Within ML-r²SCAN, Sr2PdIrO6(100) [C2/m] (from the bulk band edges) is found to have a VBM depth below vacuum of 2.23 eV.
Mn2Se(0001) [P-3m1] was studied in ML-vdW-DF-cx, where its work function equals 4.93 eV.
Within ML-r2SCAN with HSE06 band edges, Zn on Al's site in CaAl2S4 [Cccm] (in the growth that favours it most) (remark: further charges may be stable) is found to have an E_form (E_F at midgap) of 0.09 eV.
Within ML-r²SCAN, BaPdIn4(001) [Pmma] is found to have a work function of 2.71 eV.